Estimated by a model fitted to DFT

{"compound": "rutile GeO2", "system": "La at a site normally held by Ge with Te substituting for O as its nearest neighbour", "method": "estimated HSE06", "binding energy (positive if they attract) (La_Ge(+1) + Te_O(+2) → La_Ge–Te_O(+3)) [eV]": 3.13}
{"compound": "monoclinic ZrO2", "system": "+3 state of substitutional I on the O sublattice diffusing with a O vacancy", "method": "surrogate r2SCAN", "migration barrier [eV]": 2.47}
{"compound": "orthorhombic Si2N2O", "system": "nearest-neighbour pair of one Ba atom in place of a host Si atom and a single Mg atom replacing Si", "method": "surrogate HSE06", "remark": "shallow levels aren't counted", "+1/0 level, VBM-referenced [eV]": 0.73}
{"compound": "bixbyite In2O3", "system": "Ca at a site normally held by In in the first coordination shell of a single Ga atom replacing O", "method": "ML-predicted HSE06", "binding energy of the pair in charge state +4 [eV]": 2.78}
{"compound": "beta-Si3N4", "space_group": "P63/m", "system": "1NN complex of Be at a site normally held by Si with P substituting for Si", "method": "ML-estimated HSE06", "binding energy for Be_Si(0) + P_Si(+1) → Be_Si–P_Si(+1) [eV]": 0.4}
{"compound": "diamond", "system": "mobile interstitial Zn, q = +1", "method": "ML-predicted r2SCAN", "kinetic barrier to long-range diffusion [eV]": 0.7}
{"compound": "HfO2", "space_group": "Pca21", "system": "N substituting for O next to a Li_i interstitial", "method": "surrogate HSE06", "remark": "shallow levels aren't counted", "+4/+2 ionization level above the VBM [eV]": 1.5}
{"compound": "alpha-quartz SiO2", "space_group": "P3221", "system": "Cd on the Si sublattice as a nearest neighbour of a single Ge atom replacing Si", "method": "ML-predicted HSE06", "binding energy (positive if they attract) (Cd_Si(-2) + Ge_Si(0) → Cd_Si–Ge_Si(-2)) [eV]": 0.02}
{"compound": "zinc-blende InP", "system": "single C atom replacing P as a nearest neighbour of a single Li interstitial", "method": "ML-predicted HSE06", "energy lowering upon pairing, C_P(-1) + Li_i(+1) → C_P–Li_i(0) [eV]": 0.41}
{"compound": "β-Ga2O3", "system": "1NN complex of a single W atom replacing Ga with the Fe interstitial", "method": "ML-estimated HSE06", "remark": "shallow levels aren't counted", "ε(+3/+2) referenced to the valence band edge [eV]": 2.09}
{"compound": "cubic BN", "system": "one Cl atom in place of a host N atom with an extra H atom between lattice sites as its nearest neighbour", "method": "estimated HSE06", "fixed-charge binding energy (q = +3) [eV]": -1.16}
{"compound": "4H-SiC", "system": "complex of substitutional N on the Si site and P substituting for Si at nearest-neighbour separation", "method": "estimated HSE06", "remark": "shallow levels aren't counted", "+2/+1 level, VBM-referenced [eV]": 1.31}